Estimates, from a fitted model

For each compound: ML-estimated index n; ML-estimated melting point [K]
Cs2ZnH12S2O14 Tutton's salt, 1.49, 560
SrHg5O6, 2.31, 1000
Li6Be8O11, 1.63, 1700
Hg2H6N2Cl3, 1.80, 470
Ca3Co2(GeO4)3, 1.93, 1800
Cs2Ba2(SO4)3 (P213), 1.58, 1100
NaCrP2O7 (P21), 1.70, 1400
Pr3BrO4, 2.08, 2200
Cs3Pb2Cl7, 1.84, 800
Ba0.32Ca0.21Cd0.14F2Sr0.33, 1.47, 1400
CsPCO (Pbcm), 1.76, 700
CsK2RhF6, 1.50, 1100
KC4O3I2H4Br, 1.77, 490
Na6Mg4Zn3Ge6S22, 2.10, 1000
Sr3Al2As4, 3.00, 1600
Sn0.997Se0.97S0.03, 4.49, 1000
Gd3Ga5S12, 2.50, 1400
Sr2GeS4, 2.15, 1500
Eu0.8Ca0.2TeCuF, 2.63, 1400
MnSi2, 4.28, 1500
Sr3Yb2O5Cl2 (I4/mmm), 1.85, 1900
Sr0.1Be0.9SnP2, 3.25, 1300
Al2GeO5, 1.71, 2000
BaC4Cl6, 1.68, 590
TaNaS2O7, 1.76, 1000
CsGa0.8In0.2TiO4, 1.79, 1400
Sb2Ga4O9, 2.01, 1300
In2MgTiO6, 2.15, 1900
K2SrSiO4, 1.62, 1600
ZnFe(SiO3)2, 1.78, 1500
Cs4CdI6, 1.79, 790
CaMg(RuO3)2, 2.44, 1700